Estimates, from a fitted model

# ML-estimated volume modulus [GPa]; ML-estimated volume per atom V₀ [Å³]
Tb4NiCo3Sn4: 96 20
La2Ni12P7: 164 13.2
Yb2Se2O7: 80 13.6
As4Co4CsEu (P4/mmm): 46.4 19.7
ClInO: 37.2 19.0
DyGe5Rh: 100 18.7
Er3MgMn4O13: 193 10.8
Cl5Zr: 10.3 29
H2Sn (Pnma): 11.0 16.8
CsBr0.2I0.8: 13.2 46
SbI5: 8.9 44
Mn0.95Co0.05O3 (Pm-3m): 46.1 13.9
Fe2.925Ca0.081Mg0.069Al1.85Co0.05Si3O12: 179 9.6
GaInO6Sc2: 182 11.8
NiO6RbWY: 122 12.9
Bi2Pd3: 105 19.5
SrGd2In2O7: 148 13.9
FeSi0.96Al0.04: 190 11.2
ErOs4Si12: 192 14.6
In0.3Al1.7O3: 194 9.9
FeO2Pd: 180 11.3
BrLiO: 21.9 17.4
Ge0.85V0.15O2: 104 11.5
OsC (P-6m2): 394 10.1